Machine-learning estimates, not calculations

surrogate HSE06 run on zinc-blende GaAs (F-43m), Sn-on-Ga substitution in the first coordination shell of Cu at an interstitial site (remark: shallow levels aren't counted) finished: E(+2/0) − E_VBM = 0.96 eV
ML-HSE06 run on α-quartz SiO2 (P3221), P_O substitutional defect in the first coordination shell of a vacancy left by a missing Si atom finished: binding energy (positive if they attract) (P_O(0) + v_Si(0) → P_O–v_Si(0)) = 7.64 eV
ML-HSE06 run on B4 ZnO, Ga_Zn-Sb_Zn pair finished: binding energy (positive if they attract) (between neutral defects) = -0.4 eV
ML-estimated HSE06 run on anatase TiO2 (I41/amd), nearest-neighbour configuration of Mo substituting for Ti and N on the O sublattice finished: reaction energy gain for Mo_Ti(+2) + N_O(+5) → Mo_Ti–N_O(+7) = -0.95 eV
ML-predicted HSE06 run on CdTe, vacancy-assisted Re on Cd sites (with V_Cd) in the 0 charge state, zinc-blende finished: energy barrier for diffusion (excluding formation) = 1.77 eV
estimated r2SCAN run on 3C-SiC, interstitial As atoms in the 0 charge state finished: energy barrier for diffusion (excluding formation) = 1.64 eV
ML-estimated HSE06 run on wurtzite BeO (P63mc), Ti on the Be site next to a vacancy on the Be site finished: binding energy (positive if they attract) (between neutral defects) = 8.41 eV
ML-estimated HSE06 run on diamond, Zr-on-C substitution next to N substituting for C (remark: shallow levels aren't counted) finished: (0/-1) level measured from the valence band maximum = 3.95 eV
ML-estimated HSE06 run on rhombohedral LaAlO3, B at a site normally held by La and Co at an interstitial site side by side (remark: shallow levels aren't counted) finished: transition level above valence band (+1/0) = 3.99 eV
surrogate r2SCAN run on ZnTe, vacancy-mediated Nb_Zn (V_Zn partner) in charge state +1, zinc-blende finished: rate-limiting migration barrier = 1.56 eV
surrogate HSE06 run on C-type Y2O3, first-neighbour pair formed by Sn on the Y sublattice and a vacancy left by a missing O atom finished: binding energy for Sn_Y(+1) + v_O(0) → Sn_Y–v_O(+1) = 1.46 eV
surrogate HSE06 run on Hf0.5Zr0.5O2 in hafnia's polar orthorhombic form, with Hf and Zr in alternate (001) planes, Si on O's site next to Sr on Hf's site finished: energy lowering upon pairing, Si_O(+4) + Sr_Hf(-2) → Si_O–Sr_Hf(+2) = 2.08 eV
ML-predicted HSE06 run on Al2O3, -2 state of interstitial Si atoms, corundum finished: migration barrier = 2.07 eV
surrogate HSE06 run on wurtzite GaN, nearest-neighbor pair of F substituting for N and As substituting for N finished: binding energy (attraction positive) for As_N(0) + F_N(0) → As_N–F_N(0) = 0.84 eV
ML-HSE06 run on zircon, ZrSiO4, S-on-O substitution with a single Y atom replacing Zr as its nearest neighbour finished: binding energy, neutral complex from neutral partners = 1.55 eV
ML-estimated HSE06 run on diamond cubic Si (Fd-3m), Ag_Si-F_i pair (remark: shallow levels aren't counted) finished: ε(+1/0) − E_V = 0.44 eV